| Compound | Symmetry | Method | Remark | Highest zone-center phonon frequency [cm⁻¹] |
|---|---|---|---|---|
| CsCaHfBr4Cl7 | P-31c | ML-DFT-r2SCAN | without LO-TO splitting | 342 |
| Ba2 Na1 O6 Re1 | #60 | ML-DFT-r2SCAN | without LO-TO splitting | 837 |